Crystal	Symmetry	Theory	Predicted band-gap energy (incl. SOC) [eV]
CaAu2Bi2	P21/m	ML-r²SCAN	0.00
Ca2Ti7O16	R-3	ML-HSE	4.15
Lu2O2(CN2)	P63/mmc	ML-HSE	5.18
BaPt2Zn3	Cmcm	ML-r²SCAN	0.00
ZrNbB4	R3m	ML-r²SCAN	0.01
Ta3Mn2Ga6Mo	Pm	ML-r²SCAN	0.00
ZrTi3V8Te24	P-1	ML-HSE	0.09
Fe3Pt4Au2	P3m1	ML-r²SCAN	0.00
CaAg8Mg15Al8Te32	I-4	ML-HSEsol	2.44
LaAl2PBr6	Ccce	ML-HSE	3.63
Sr2ScAl3O8	P21	ML-r²SCAN	4.80
RhIr2GaSb	P4/nmm	ML-HSE	0.00
ZnAl3O5	P-1	ML-HSE	2.20
SrMn2TiO6	R3	ML-HSE	1.53
CaZn2Ga	Pnma	ML-r²SCAN	0.00
Fr2Li3Tl5I6Br8	Amm2	ML-r2SCAN+rVV10	1.08
Cu5Pd	C2/m	ML-r²SCAN	0.00
AlNb3O9	P-6c2	ML-HSE	4.75
Rb3OsBr7	Cm	ML-r2SCAN+rVV10	0.42
AuGaS2	P3121	ML-HSE	2.33
Pd9SnBi2	P4/mmm	ML-r²SCAN	0.00
HfVRh4Sc2	P4/mmm	ML-r²SCAN	0.00
Rb3K5H8	R-3m	ML-HSE	3.94
RaHI	P4/nmm	ML-r2SCAN+rVV10	3.16